Estimated by a model fitted to DFT

{"formula": "Zr5Si3(0001) [P63/mcm]/FePd(101) [P4/mmm] interface", "xc": "ML-r2SCAN+rVV10", "W_sep [J/m²]": 3.3}